Machine-learning estimates, not calculations

Task: estimate the ML-predicted DFT-HSE06 result for a Ga substitutional on Al paired with a Fe substitutional on Al (GaAl–FeAl) in wurtzite aluminium nitride (remark: shallow levels aren't counted).
Answer: (+/0) donor level above the valence band 0.44 eV

Task: estimate the estimated DFT-HSE06 result for Hf on Zr's site next to Lu on Zr's site in monoclinic ZrO2 in P21/c (remark: shallow levels aren't counted).
Answer: (+/0) donor level above the valence band 0.3 eV

Task: estimate the surrogate DFT-HSE06 result for Cu on W's site next to interstitial Mn in 2H-WS2 in P63/mmc (remark: shallow levels aren't counted).
Answer: (+/0) donor level above the valence band 0.13 eV

Q: What does ML-estimated DFT-HSE06 give for a Sc substitutional on Si paired with a Sb substitutional on Si (ScSi–SbSi) in α-quartz silicon(IV) oxide in P3221 (remark: shallow levels aren't counted)?
A: The (+/0) donor level above the valence band is 0.73 eV.

Task: estimate the ML-estimated DFT-HSE06 result for a vacant In site paired with a Sc substitutional on Zn (VIn–ScZn) in indium gallium zinc oxide in P2/m (an ordered alloy) (remark: shallow levels aren't counted).
Answer: (+/-) transition level above the valence band 1.02 eV

Task: estimate the surrogate DFT-HSE06 result for a Ga substitutional on P paired with a B substitutional on In (GaP–BIn) in zinc-blende indium monophosphide (remark: shallow levels aren't counted).
Answer: (4+/2+) transition level above the valence band 0.09 eV

Q: What does ML-estimated DFT-HSE06 give for Br on O's site next to Li on Ga's site in beta-Ga2O3 in C2/m (remark: shallow levels aren't counted)?
A: The (2+/+) double donor level above the valence band is 0.74 eV.

Q: What does ML-predicted DFT-HSE06 give for a Pt substitutional on Si paired with a Cl substitutional on C (PtSi–ClC) in 4H-carborundum (remark: shallow levels aren't counted)?
A: The (2+/+) double donor level above the valence band is 1.09 eV.